- SrThGe3O9 (R-3), (0001) surface: ML-r²SCAN ionisation energy 4.33 eV
- trigonal Al4 Na2 O7(11$\bar{2}$1) (P$\bar{3}$): ML-r²SCAN ionisation energy 5.27 eV
- monoclinic Ag2 S4 Tl2 Zr1(001) (C2/m): ML-r2SCAN+rVV10 ionisation energy 4.13 eV
- rhombohedral Ba2 Ca2 Cs1 H9(11$\bar{2}$3) (R$\bar{3}$m): ML-r2SCAN+rVV10 ionisation energy 4.44 eV
- rhombohedral Al1 In1 N4 Sc2(10$\bar{1}$4) (R$\bar{3}$m): ML-r2SCAN+rVV10 ionisation energy 4.15 eV
- tetragonal Ge1 O6 Sr2 Zr1(110) (I4/m): ML-r²SCAN ionisation energy 5.14 eV
- orthorhombic As1 Bi1 S1(100) (Pnma): ML-r²SCAN ionisation energy 4.77 eV
- MgAl2GeO6 (P-3m1), (10-10) surface: ML-r2SCAN+U ionisation energy 6.79 eV